Estimated by a model fitted to DFT

We ran estimated HSE06 on the 1NN complex of the O vacancy with one N atom in place of a host O atom in monoclinic HfO2 and found that its binding energy (positive if they attract) (N_O(-1) + v_O(-1) → N_O–v_O(-2)) is -0.17 eV.
When Mn on interstitial sites in charge state +2 in Ge in Fd-3m (diamond-cubic) is calculated with ML-predicted r2SCAN, the migration barrier is 0.51 eV.
When an interstitial Na atom with substitutional Si on the N site as its nearest neighbour in β-Si3N4 is calculated with surrogate HSE06 (remark: shallow levels aren't counted), the thermodynamic +2/0 level above the valence band is 2.45 eV.
We ran ML-HSE06 on C occupying one N site adjacent to Ca at a site normally held by Ga in hexagonal GaN (remark: shallow levels aren't counted) and found that its +2/0 transition level relative to the CBM (downward) is 2.4 eV.
We ran surrogate HSE06 on a single Lu atom replacing Zr paired with P at a site normally held by O at nearest-neighbour distance in Hf0.5Zr0.5O2 in hafnia's polar orthorhombic form, with Hf and Zr in alternate (001) planes (remark: shallow levels aren't counted) and found that its thermodynamic +2/0 level above the valence band is 2.66 eV.
We ran ML-estimated r2SCAN on the +1 state of diffusing Nb interstitials in zinc-blende GaAs and found that its migration barrier is 1.48 eV.
When Si on C's site next to interstitial Li in 4H-SiC in P63mc is calculated with ML-HSE06 (remark: shallow levels aren't counted), the E(+1/-1) − E_VBM is 3.02 eV.
We ran surrogate HSE06 on interstitial Au atoms with charge -1 in orthorhombic YF3 and found that its hopping barrier for long-range diffusion is 0.91 eV.
When a H_i interstitial next to an O interstitial in wurtzite AlN is calculated with ML-HSE06, the binding energy (positive if they attract) (H_i(+1) + O_i(0) → H_i–O_i(+1)) is 0.78 eV.
We ran ML-estimated HSE06 on interstitial Cr next to interstitial vanadium (V, which isn't a vacancy) in 2H-WSe2 in P63/mmc and found that its binding energy (positive if they attract) (Cr_i(+1) + vanadium_i(+1) → Cr_i–vanadium_i(+2)) is 0.27 eV.
When the nearest-neighbour configuration of Al occupying one Si site and a single Bi atom replacing Si in c-Si is calculated with ML-HSE06, the binding energy of the pair in charge state 0 is 0.67 eV.
We ran surrogate r2SCAN on the -1 state of Br atom at an interstitial site in hexagonal La2O3 and found that its migration barrier is 0.84 eV.
When the nearest-neighbour configuration of one F atom in an interstitial position and the Zn vacancy in zinc-blende ZnTe is calculated with ML-estimated HSE06, the energy released by the reaction v_Zn(0) + F_i(-1) → v_Zn–F_i(-1) is 0.72 eV.
When O on F's site next to a vacancy of Ca in fluorite CaF2 is calculated with ML-estimated HSE06 (remark: shallow levels aren't counted), the E_C − ε(+1/0) is 7.69 eV.
We ran estimated r2SCAN on vacancy-mediated S_As (V_As partner) with charge -1 in AlAs (zinc-blende) and found that its migration enthalpy is 2.66 eV.
When the 1NN complex of Sn occupying one B site with Si occupying one B site in cubic BN is calculated with ML-predicted HSE06 (remark: shallow levels aren't counted), the E_C − ε(+2/0) is 1.49 eV.